tetragonal Ca$_4$Ag$_3$Au (space group P4/mmm) / ML-DFT (r2SCAN) / heat of formation: -0.40 eV per atom
Ru3B4 (space group Immm) / ML-DFT (r2SCAN) / plasma energy ħω_p: 5.06 eV
rhombohedral CuRaO$_2$(01$\bar{1}$2) (space group R$\bar{3}$m), from the bulk band edges / ML-DFT (r2SCAN) / ionisation energy: 3.50 eV
triclinic RbNaCuSi$_4$O$_{10}$(0 1 $\bar{1}$) (space group P$\bar{1}$) / ML-DFT (r2SCAN) / ionisation energy: 5.37 eV
tetragonal MgHgSn$_2$As$_4$ (space group I$\bar{4}$), aluminum substitutional on magnesium (AlMg) / ML-hybrid DFT (HSE06) (remark: further charges may be stable) / (+1/0) level relative to the valence band maximum: 0.43 eV
tetragonal Co$_3$Pt (space group I4/mmm) / ML-DFT (r2SCAN) / modulus of rigidity: 94 GPa
rhombohedral Y$_2$OsBe$_3$(02$\bar{2}$1) (space group R$\bar{3}$m) / ML-DFT (r2SCAN) / workfunction: 3.19 eV
triclinic Ga$_3$SiGeTe$_3$Pb$_6$S$_2$ (space group P$\bar{1}$) / ML-r2SCAN+rVV10 / predicted energy band gap: 0.08 eV
monoclinic SiAsSe (space group C2/m), selenium vacancy defect (VSe) / ML-r2SCAN+rVV10 with HSE06 band edges (remark: further charges may be stable) / (0/−1) level relative to the valence band maximum: 1.39 eV
orthorhombic Cu$_2$ZrPa$_2$O$_6$ (space group Pnma) / ML-r2SCAN+U / B$_0$: 137 GPa
trigonal Ba$_3$NiGe$_2$O$_8$ (space group P$\bar{3}$m1) / ML-r2SCAN+U / predicted energy band gap: 4.11 eV
monoclinic SiSBr$_2$ (space group C2/c), phosphorus substitutional on silicon (PSi) / an ML model of the study of a defect (r2SCAN+rVV10, against HSE06's band edges, with one trapped carrier's self-interaction removed) (remark: further charges may be stable) / E$_f$(defect) at E$_F$ = (E$_V$ + E$_C$)/2 for the most favorable chemical potentials: 1.33 eV